Surrogate-model predictions

Crystal & Space group & Case & Method & Remark & Result \\
\hline
diamond cubic Si & Fd-3m & Te_Si substitution paired with interstitial Na & estimated HSE06 & - & pair binding energy for a Fermi level at mid-gap -0.2 eV \\
wurtzite BeO & P63mc & Ba on Be's site next to a vacancy of O & ML-HSE06 & shallow levels aren't counted & 0/-1 ionization level above the VBM 7.48 eV \\
α-GaN & - & Hf in place of one Ga atom paired with Mn in place of one Ga atom & ML-estimated HSE06 & shallow levels aren't counted & +1/0 thermodynamic level (from VBM) 1.2 eV \\
bulk hexagonal BN & - & Ge_B substitution next to niobium in place of one boron atom & ML-HSE06 & - & binding energy, neutral complex from neutral partners 1.25 eV \\
beta-Si3N4 & P63/m & Al at a site normally held by Si with Zr at a site normally held by Si as its nearest neighbour & ML-estimated HSE06 & - & binding energy at E_F = the conduction band's bottom -0.94 eV \\
zinc-blende InP & - & Zr_In-V_P pair & ML-estimated HSE06 & - & binding energy associated with Zr_In(+1) + v_P(-1) + e⁻ → Zr_In–v_P(-1) 0.47 eV \\
monoclinic Ga2O3 & - & Se_O-W_Ga pair & ML-HSE06 & - & energy gain upon Se_O(0) + W_Ga(+2) → Se_O–W_Ga(+2) -0.05 eV \\
MgO & Fm-3m & Sn_i, q = 0, rock-salt & ML-r2SCAN & - & rate-limiting migration barrier 0.57 eV \\
ZnS & - & Co interstitial carrying total charge 0, zinc-blende & ML-estimated HSE06 & - & energy barrier for diffusion (excluding formation) 0.41 eV \\
Hf0.5Zr0.5O2 in hafnia's polar orthorhombic form, with Hf and Zr in alternate (001) planes & - & Lu on Zr's site next to Ta on Zr's site & estimated HSE06 & shallow levels aren't counted & -2/-4 level, VBM-referenced 5.34 eV \\
α-Al2O3 & - & nearest-neighbor pair of La on the Al site and Fe substituting for Al & ML-predicted HSE06 & shallow levels aren't counted & +1/0 level, VBM-referenced 1.38 eV \\
α-quartz SiO2 & - & 0 state of interstitially diffusing Hf & ML-predicted r2SCAN & - & activation energy for migration 1.37 eV \\